Estimated by a model fitted to DFT

surrogate r2SCAN+rVV10 gives the tetragonal Zr5Te4(110)/trigonal Ac2O3(01-11) interface (remark: this method failed a lab check: work of separation) an interfacial work of separation of 1 J m⁻². surrogate r2SCAN+rVV10 predicts that the rhombohedral KHoS2(10-14)/antifluorite Na2Te(111) interface has an interfacial work of separation of 0.5 J m⁻². surrogate r2SCAN+rVV10 predicts that the orthorhombic Pd3S(001)/cubic HfRu(100) interface has an interfacial work of separation of 5 J m⁻². surrogate r2SCAN+rVV10 predicts that the Td-TaIrTe4(001)/monoclinic ZrO2(111) interface (remark: this method failed a lab check: work of separation) has an interfacial work of separation of 0.4 J m⁻². surrogate r2SCAN+rVV10 predicts that the ε-Cu15Si4(110)/hexagonal Mo2GaC(10-12) interface has an interfacial work of separation of 3.4 J m⁻². surrogate r2SCAN+rVV10 gives the body-centered cubic V(100)/tetragonal Sr4P2O(001) interface (remark: this method failed a lab check: work of separation) an interfacial work of separation of 1.4 J m⁻². surrogate r2SCAN+rVV10 gives the Fe(110)/NbSi2(0001) interface (remark: this method has passed no lab check, and failed one on pairs that react) an interfacial work of separation of 4.5 J m⁻². surrogate r2SCAN+rVV10 predicts that the cubic Laves phase MgCu2(100)/cubic LiCl(100) interface (remark: this method failed a lab check: work of separation) has an interfacial work of separation of 0.5 J m⁻². surrogate r2SCAN+rVV10 gives the cubic Li2Se(110)/orthorhombic Sr3Sn2O7(100) interface an interfacial work of separation of 0.8 J m⁻². surrogate r2SCAN+rVV10 gives the cubic PtSn2(110)/hcp Er(10-11) interface an interfacial work of separation of 2.7 J m⁻². surrogate r2SCAN+rVV10 gives the α-Ti3SiC2(0001)/tetragonal MgH2(101) interface (remark: this method failed a lab check: work of separation) an interfacial work of separation of 2.7 J m⁻². surrogate r2SCAN+rVV10 gives P63/mmc YSF(10-10) on P4/nmm LaSF(101) an interfacial work of separation of 0.7 J m⁻².